- orthorhombic CaNaO<sub>4</sub>Ta (space group Pnma): ML-r2SCAN shifted to the HSE06 gap ideal PCE at 0.5 μm absorber thickness (direct transitions only) 0 %
- rhombohedral O<sub>14</sub>SmTi<sub>4</sub>Y<sub>3</sub> (space group R-3m): ML-r2SCAN shifted to the HSE06 gap ideal PCE at 0.5 μm absorber thickness (direct transitions only) 0 %
- AgIn3O4Br2 (space group Amm2): ML-r2SCAN shifted to the HSE06 gap ideal PCE at 0.5 μm absorber thickness (direct transitions only) 9 %
- rhombohedral I<sub>8</sub>MgSr<sub>3</sub> (space group R-3m): ML-r2SCAN+rVV10 shifted to the HSE06 gap ideal PCE at 0.5 μm absorber thickness (direct transitions only) 0 %
- triclinic Al<sub>2</sub>BeSe<sub>2</sub>Te<sub>2</sub> (space group P1): ML-r2SCAN+rVV10 shifted to the HSE06 gap ideal PCE at 0.5 μm absorber thickness (direct transitions only) 3 %
- orthorhombic As<sub>2</sub>O<sub>5</sub> (space group Pnna): ML-r2SCAN shifted to the HSE06 gap ideal PCE at 0.5 μm absorber thickness (direct transitions only) 0 %
- Sr16Ga8Ge7CN8 (space group P21): ML-r2SCAN+rVV10 shifted to the HSE06 gap ideal PCE at 0.5 μm absorber thickness (direct transitions only) 14 %
- monoclinic Br<sub>11</sub>GeMgMn<sub>3</sub>Tl (space group C2/c): ML-r2SCAN+U+rVV10 shifted to the HSE06 gap ideal PCE at 0.5 μm absorber thickness (direct transitions only) 0 %
- Rb8I5Br3 (space group P-1): ML-r2SCAN shifted to the HSE06 gap+SOC ideal PCE at 0.5 μm absorber thickness (direct transitions only) 0 %
- orthorhombic CNa<sub>2</sub>O<sub>3</sub> (space group Cmc2<sub>1</sub>): ML-r2SCAN shifted to the HSE06 gap ideal PCE at 0.5 μm absorber thickness (direct transitions only) 0 %
- monoclinic C<sub>6</sub>H<sub>8</sub>Cl<sub>2</sub>Sb<sub>4</sub>O<sub>2</sub> (space group P2<sub>1</sub>/c): ML-r2SCAN+rVV10 shifted to the HSE06 gap ideal PCE at 0.5 μm absorber thickness (direct transitions only) 9 %
- triclinic B<sub>14</sub>H<sub>15</sub>NO<sub>2</sub> (space group P-1): ML-r2SCAN+rVV10 shifted to the HSE06 gap ideal PCE at 0.5 μm absorber thickness (direct transitions only) 0 %
- Tl2NpBr6 (space group P-31m): ML-r2SCAN+rVV10 shifted to the HSE06 gap ideal PCE at 0.5 μm absorber thickness (direct transitions only) 8 %
- K4CaU3O12 (space group Im-3m): ML-r2SCAN shifted to the HSE06 gap ideal PCE at 0.5 μm absorber thickness (direct transitions only) 0 %
- monoclinic Bi<sub>4</sub>O<sub>12</sub>Zr<sub>3</sub> (space group P2<sub>1</sub>/m): ML-r2SCAN shifted to the HSE06 gap+SOC ideal PCE at 0.5 μm absorber thickness (direct transitions only) 1 %
- orthorhombic HgSe<sub>4</sub>Zn<sub>3</sub> (space group Pmn2<sub>1</sub>): ML-r2SCAN shifted to the HSE06 gap ideal PCE at 0.5 μm absorber thickness (direct transitions only) 26 %